Estimates from a network trained on simulations for materials that may not exist (not calculations):

formula, space group, case, theory, remark, result
CoPd5As, P4/mmm, (001) surface, ML-r²SCAN, -, adsorption energy of CO by r2SCAN -1.58 eV
In0.375Ga0.625As0.375Sb0.625–AlAs0.1875Sb0.8125 heterointerface grown on GaSb(001), -, -, ML-HSE06+SOC, this method failed a lab check, electron barrier from the first layer into the second 0.82 eV
"a-S-Se-P (29 at.% Se and 13 at.% P, balance S)", -, -, ML-r2SCAN with HSE06's shift, a learned potential made the glass; this method failed a lab check, estimated Tauc gap 2.04 eV
amorphous Ta74La26 oxide, -, -, ML-r²SCAN, a learned potential made the glass, static dielectric constant 19.7
a-ITZO (Sn:Zn:In = 55:41:4), -, -, ML-r2SCAN+rVV10, a learned potential made the glass, formation energy -1.69 eV/atom
Sr6Lu3BS12, #167, -, ML-r²SCAN, -, electron effective mass 1.27 electron masses
Ni5Rh6Be5, #123, -, ML-r²SCAN, -, plasma frequency 4.90 eV
Ni, #229, dilute-limit Cu incorporation, ML-r²SCAN, -, heat of solution from its element 0.21 eV
Na2LiInF6(210) slab, #225, -, ML-r²SCAN, -, ionization energy 8.07 eV
Ba3Ca2MgZn6F24, #2, -, ML-r²SCAN, -, hole mass 8.6 m_e
amorphous Ge25Sb29Se24S22, -, -, ML-r2SCAN with HSE06's shift, a learned potential made the glass; this method failed a lab check, estimated Tauc gap 0.79 eV
half-Heusler LiAlSi(110)/chalcopyrite AgAlTe2(101) junction, -, -, ML-r2SCAN+rVV10, this method failed a lab check, work of separation 0.87 J/m²